Formula & Theory & Density [g/cm³] \\
\hline
amorphous La47Si46Mg7 oxide & an ML model of a learned potential & 4.54 \\
amorphous Ge26Sc12Te51Se11 & an ML model of a learned potential & 5.02 \\
amorphous Mg47Al38As15 oxide & an ML model of a learned potential & 3.11 \\
S0.82Ge0.15Si0.03 glass & an ML model of a learned potential & 2.13 \\
amorphous Si89Ta7Sc4 oxynitride with 21% N & an ML model of a learned potential & 2.87 \\
amorphous Si48La29Sc23 oxynitride with 10% N & an ML model of a learned potential & 4.09 \\
silicon magnesium oxynitride glass (Si0.72Mg0.28O1.126N0.396) & an ML model of a learned potential & 2.64 \\
silicon tantalum aluminum oxynitride glass (Si0.65Ta0.22Al0.13O1.109N0.624) & an ML model of a learned potential & 3.99 \\
aluminum silicon scandium lanthanum oxynitride glass (Al0.41Si0.34Sc0.15La0.1O0.96N0.473) & an ML model of a learned potential & 3.49 \\
silicon lanthanum scandium oxynitride glass (Si0.46La0.45Sc0.09O1.113N0.412) & an ML model of a learned potential & 4.73 \\
Si0.64Y0.24Al0.12O1.82 glass & an ML model of a learned potential & 2.99 \\
Ge0.43S0.41Si0.16 glass & an ML model of a learned potential & 3.11 \\